Estimates, from a fitted model

# ML-estimated volume per atom V₀ [Å³ per atom]
KUV3O11 (P2_1/c): 15.33
U3Rh4Si4: 16.85
K2O23P6Te2U: 14.68
TiSrUO6 (P21/c): 14.18
AuSbU: 24.1
K4Th3F12: 17.11
Th3Ni8Sn4: 17.50
Cs3UCu4Se6: 27.0